Properties predicted by machine learning for known or invented materials (not calculations)

Compound, Theory, Remark, Result
junction between GaPSb (25% Sb) and In₀.₅Al₀.₂₅Ga₀.₂₅P on a (001) GaAs substrate, ML-HSE06+SOC, this method failed a lab check, hole barrier from GaP₀.₇₅Sb₀.₂₅ into In₀.₅Al₀.₂₅Ga₀.₂₅P 0.69 eV
junction between AlPSb (75% Sb) and AlGaSb (75% Al) on a (110) GaSb substrate, ML-HSE06+SOC, this method failed a lab check, hole barrier from AlP₀.₂₅Sb₀.₇₅ into Al₀.₇₅Ga₀.₂₅Sb -0.24 eV
junction between InGaAs (25% In) and AlAsSb (18.75% Sb) on a (001) InP substrate, ML-HSE06+SOC, this method failed a lab check, hole barrier from In₀.₂₅Ga₀.₇₅As into AlAs₀.₈₁₂₅Sb₀.₁₈₇₅ 0.31 eV
In0.0625Al0.9375As0.6875Sb0.3125/InP on Zn0.25Cd0.75Se(001), ML-HSE06+SOC, this method failed a lab check, hole barrier from In₀.₀₆₂₅Al₀.₉₃₇₅As₀.₆₈₇₅Sb₀.₃₁₂₅ into InP 0.36 eV
junction between ZnMgS (25% Zn) and Si₀.₀₃₁₂₅Ge₀.₈₇₅Sn₀.₀₉₃₇₅ on a (001) Si₀.₅Ge₀.₅ substrate, ML-HSE06+SOC, this method failed a lab check, hole barrier from Zn₀.₂₅Mg₀.₇₅S into Si₀.₀₃₁₂₅Ge₀.₈₇₅Sn₀.₀₉₃₇₅ -2.49 eV
junction between InAlN (6.25% In) and AlGaN (75% Al) on a (0001) Al₀.₈₁₂₅Ga₀.₁₈₇₅N substrate, ML-HSE06+SOC, this method failed a lab check, hole barrier from In₀.₀₆₂₅Al₀.₉₃₇₅N into Al₀.₇₅Ga₀.₂₅N -0.03 eV
junction between MgSSe (37.5% Se) and InAs on a (001) InAs substrate, ML-HSE06+SOC, this method failed a lab check, hole barrier from MgS₀.₆₂₅Se₀.₃₇₅ into InAs -1.73 eV
junction between InGaP (25% In) and SiGe (90.625% Ge) on a (110) Ge substrate, ML-HSE06+SOC, this method failed a lab check, hole barrier from In₀.₂₅Ga₀.₇₅P into Si₀.₀₉₃₇₅Ge₀.₉₀₆₂₅ -0.92 eV
junction between InGaSb (25% In) and InAlSb (12.5% In) on a (001) GaSb substrate, ML-HSE06+SOC, this method failed a lab check, hole barrier from In₀.₂₅Ga₀.₇₅Sb into In₀.₁₂₅Al₀.₈₇₅Sb 0.42 eV
AlAs0.0625Sb0.9375/InP on InP(110), ML-HSE06+SOC, this method failed a lab check, hole barrier from AlAs₀.₀₆₂₅Sb₀.₉₃₇₅ into InP 0.91 eV
junction between InGaAs (81.25% In) and MgSe on a (001) ZnS₀.₁₈₇₅Se₀.₈₁₂₅ substrate, ML-HSE06+SOC, this method failed a lab check, hole barrier from In₀.₈₁₂₅Ga₀.₁₈₇₅As into MgSe 1.96 eV
junction between Hg₀.₅₆₂₅Zn₀.₁₈₇₅Cd₀.₂₅S₀.₇₅Se₀.₂₅ and InAs on a (110) InP substrate, ML-HSE06+SOC, this method failed a lab check, hole barrier from Hg₀.₅₆₂₅Zn₀.₁₈₇₅Cd₀.₂₅S₀.₇₅Se₀.₂₅ into InAs -0.91 eV